To the reader: each result here is what a machine-learned model estimates the named functional would give, not a calculation or measurement. Some random noise has been added.

Within ML-estimated HSE06 hybrid DFT, the total binding energy for a vacant site bordered by one Be and three Sn in substitutional positions in diamond-cubic Ge (Fd-3m) (remark: all defects neutral) comes to 2.5 eV.
When the Mnᵢ–H_Si center in silicon-I is treated with ML-estimated HSE06 hybrid DFT, the binding energy (positive if they attract) (between neutral defects) is 2.4 eV.
The E_b for neutral defects (positive if bound) obtained with ML-estimated HSE06 hybrid DFT for the Na_Ge–O_Ge pair in Ge is 2.73 eV.
Turning to Bi on Ge's site next to interstitial C in zinc-blende SiGe (F-43m, an ordered alloy), the ML-estimated HSE06 hybrid DFT Eb (neutral pair from neutral constituents, positive if bound) amounts to about 0.9 eV.
The ML-estimated HSE06 hybrid DFT interstitial-to-cluster binding energy for the defect in germanium made by adding an interstitial Ti atom to a cluster of three Be substituted next to a vacancy (remark: all defects neutral) is 2.14 eV.
Evaluating the incremental binding energy (separate cluster and interstitial minus the combined complex, all neutral) for an extra Zr atom between lattice sites trapped by a dopant-vacancy complex of composition Ga2V in diamond cubic Si (Fd-3m) with ML-estimated HSE06 hybrid DFT gives 2.36 eV.
If you need the binding energy (positive if they attract) (between neutral defects) for B on Ge's site next to Zn on Ge's site in diamond-cubic Ge (Fd-3m), ML-estimated HSE06 hybrid DFT gives about -0.1 eV.
In the ML-estimated HSE06 hybrid DFT description of one Mn atom in an interstitial position attached to the dopant-decorated vacancy GeV in Si (remark: all defects neutral), the interstitial trapping energy is 4.0 eV.
ML-estimated HSE06 hybrid DFT | the scandium-tungsten pair (Sc_i–W_Si) in diamond cubic Si | E_bind for neutral pair from neutral constituents (> 0 is attractive) | 1.8 eV
The entry for an interstitial Ti atom held at a monovacancy with four Ge substituted in its first shell in diamond cubic silicon (Fd-3m) records the ML-estimated HSE06 hybrid DFT interstitial detachment energy (cost of moving the added interstitial far from the cluster, all species neutral) as about 2.42 eV.
As for the complex formed by Sc substituting for Si and vanadium substituting for Si in zinc-blende SiGe (F-43m, cubic, compositionally ordered alloy), the E_bind (neutral defects, energy released on pairing) with ML-estimated HSE06 hybrid DFT comes out at about 1.6 eV.
When the complex formed by a vanadium interstitial and a substitutional Ti dopant in α-germanium is treated with ML-estimated HSE06 hybrid DFT, the binding energy (positive if they attract) (between neutral defects) is 1.84 eV.
